## C8H12CuN6O6 (P-1, no. 2)
ML-r²SCAN+rVV10 results
predicted band-gap energy: 1.75 eV

## BeFeNi6 (P4/mmm, no. 123)
ML-r2SCAN results
heat of formation: -0.16 eV/atom

## W2FeSb(101) slab (Pm, no. 6)
ML-r2SCAN results
surface formation energy: 1.14 J/m^2

## Y2ZrSnTe6 (P-1, no. 2)
ML-r²SCAN+rVV10 results
heat of formation: -1.17 eV/atom

## Ni(001) coating on Al-terminated Ti3AlC2(0001)
ML-r²SCAN+rVV10 results
remark: this method failed a lab check
work of separation W_sep: 4.54 J/m^2

## a-Ga32Cr15Se53
ML-r2SCAN results
remark: a learned potential made the glass
static dielectric constant ε0: 12.3

## TlAuSe (Cmcm, no. 63)
ML-HSE06 results
predicted band-gap energy: 0.86 eV

## MgIn2O4 (Pnma, no. 62), indium on the magnesium site
ML-r²SCAN with HSE06 band edges results
remark: further charges may be stable
ε(0/1−) − Ev: 3.28 eV